# Neural-network predictions for real and hypothetical materials (not calculations)

When the (112) surface of AuSnPt2Co2Fe2 in Pmmm is calculated with ML-r²SCAN, the E_ads(O) from r2SCAN is -0.14 eV.
We ran ML-r2SCAN+rVV10 on the (11-1) surface of GeMoSe5 in Pc and found that its valence band maximum below the vacuum level is 5.40 eV.
We ran ML-r2SCAN+rVV10 on Ba4AuSe3 (barium gold selenide) in Pmmm and found that its estimated band gap is 0.00 eV.
When ZrRh3 on CdTe(110) is calculated with ML-r²SCAN, the interfacial energy is 0.71 J/m^2.
We ran ML-r²SCAN on a film of Hf3Lu on a-Al2O3, with 4.5 interfacial O atoms per nm² (remark: a learned potential made the glass) and found that its unrelaxed work of separation is 3.25 J/m^2.
When monolayer BiOBr on Ti(0001) is calculated with ML-r2SCAN+rVV10, the unrelaxed work of separation W_sep is 2.52 J/m^2.
When H-doped Ni at 750 K is calculated with ML-r²SCAN, the ΔG_seg at grain boundaries is -0.27 eV.
When Fm-3m LiF(100) on P-3m1 CaI2(0001) is calculated with ML-r2SCAN+rVV10 (remark: this method failed a lab check), the W_sep is 0.17 J/m^2.